Estimates for ideal, clean interfaces

With surrogate r2SCAN+rVV10, we obtain for R3m NiS(11-20) on Pm-3m ScPt(110) a work of separation of 2.12 J/m².
Calculations on Fd-3m LaRh2(111) covered by Fm-3m Ca(111) with surrogate r2SCAN+rVV10 yield a work of separation of 1.79 J/m².
Calculations on I-42d CuGaS2(110) on C2221 Y3TaO7(100) with surrogate r2SCAN+rVV10 yield a work of separation of 0.97 J/m².
With surrogate r2SCAN+rVV10, we obtain for P6_3/mmc WSe2(0001) covered by R-3m NaHF2(11-20) a work of separation of 0.26 J/m².
With surrogate r2SCAN+rVV10, we obtain for Cmc21 BaZnF4(010) on Fd-3m Mg2GeO4(110) a work of separation of 1.07 J/m².
Calculations on P-3m1 CaZn2P2(0001) covered by P4/mmm MnIr(112) with surrogate r2SCAN+rVV10 (remark: this method failed a lab check: work of separation) yield a work of separation of 2.47 J/m².
With surrogate r2SCAN+rVV10, we obtain for C2/c Cu6Sn5(100) covered by Fd-3m YNi2(110) a work of separation of 3.01 J/m².
Calculations on Fm-3m GeTe(100) covered by Pm-3m YAg(100) with surrogate r2SCAN+rVV10 (remark: this method failed a lab check: work of separation) yield a work of separation of 2.68 J/m².
Calculations on P-3m1 SrMg2Sb2(0001) covered by I4/mcm CoSn2(100) with surrogate r2SCAN+rVV10 (remark: this method failed a lab check: work of separation) yield a work of separation of 0.92 J/m².
Calculations on R-3m KPrS2(0001) covered by Fm-3m SrF2(111) with surrogate r2SCAN+rVV10 yield a work of separation of 0.32 J/m².
With surrogate r2SCAN+rVV10, we obtain for P2_13 CoSi(100) covered by Fd-3m Ti2C(100) a work of separation of 3.94 J/m².
With surrogate r2SCAN+rVV10, we obtain for Pm-3m LaSn3(111) on P63/mmc CuScO2(10-10) (remark: this method failed a lab check: work of separation) a work of separation of 0.95 J/m².
Calculations on F-43m CuI(100) covered by P-43n Ag3PO4(100) with surrogate r2SCAN+rVV10 yield a work of separation of 0.69 J/m².
Calculations on Pm-3m TmMg(110) covered by Fdd2 Y3Ge5(001) with surrogate r2SCAN+rVV10 yield a work of separation of 2.33 J/m².
Calculations on Pnma BaBr2(100) covered by Pnma TiSi(110) with surrogate r2SCAN+rVV10 (remark: this method failed a lab check: work of separation) yield a work of separation of 0.68 J/m².
With surrogate r2SCAN+rVV10, we obtain for Pm-3m Fe4N(100) covered by Pmmn Cu3Al(001) a work of separation of 3.48 J/m².
With surrogate r2SCAN+rVV10, we obtain for I4/mmm Sr4As2O(001) covered by Pm-3m LuPd(110) (remark: this method failed a lab check: work of separation) a work of separation of 1.4 J/m².
Calculations on P6/mmm SrPd5(0001) covered by R-3m PdCoO2(0001) with surrogate r2SCAN+rVV10 yield a work of separation of 3.96 J/m².
Calculations on Ir(001) on top of OsO2(110) (rutile type) with surrogate r2SCAN+rVV10 (remark: this method has passed no lab check, and failed one on pairs that react) yield a work of separation of 2.74 J/m².
With surrogate r2SCAN+rVV10, we obtain for I4/mmm TaNi2(112) covered by I4/mmm Pt2Si(100) a work of separation of 3.9 J/m².
With surrogate r2SCAN+rVV10, we obtain for Na(110) on Li3PO4(010) (lithiophosphate structure) (remark: this method failed a lab check: a work of adhesion's change between two substrates) a work of separation of 0.37 J/m².
With surrogate r2SCAN+rVV10, we obtain for Fd-3m NdMg2(111) on C2/m MnPS3(001) (remark: this method failed a lab check: work of separation) a work of separation of 1.67 J/m².
With surrogate r2SCAN+rVV10, we obtain for P-3m1 HfS2(0001) covered by Pnma Sr2Ge(010) a work of separation of 1.06 J/m².
Calculations on Re(0001) on top of B-terminated W2B(001) (CuAl2 type) with surrogate r2SCAN+rVV10 (remark: this method has passed no lab check, and failed one on pairs that react) yield a work of separation of 5.37 J/m².
Calculations on P6_3/mcm Hf5Al3N(0001) covered by I4/mmm TiH2(101) with surrogate r2SCAN+rVV10 yield a work of separation of 2.69 J/m².
Calculations on C2/m Ni3Sn4(100) on P63/mmc TlInS2(0001) with surrogate r2SCAN+rVV10 (remark: this method failed a lab check: work of separation) yield a work of separation of 0.95 J/m².
Calculations on Fm-3m CaSe(100) covered by P6_3/mmc Ti2AlC(0001) with surrogate r2SCAN+rVV10 (remark: this method failed a lab check: work of separation) yield a work of separation of 1.4 J/m².
With surrogate r2SCAN+rVV10, we obtain for Fm-3m Ag(110) covered by Cmcm V2B3(111) a work of separation of 2.23 J/m².
With surrogate r2SCAN+rVV10, we obtain for Fd-3m LiZn(100) on P4/mbm Mo3B2(201) a work of separation of 2.74 J/m².
With surrogate r2SCAN+rVV10, we obtain for P-4m2 InGaAs2(100) [zincblende (110)] covered by Pnma SrZrO3(010) a work of separation of 0.76 J/m².
Calculations on Pm-3m MgAu(100) on P63/mmc RhTe(10-11) with surrogate r2SCAN+rVV10 yield a work of separation of 2.29 J/m².
With surrogate r2SCAN+rVV10, we obtain for P-6m2 TaN(10-10) covered by Pm-3m ScPd3(110) a work of separation of 2.48 J/m².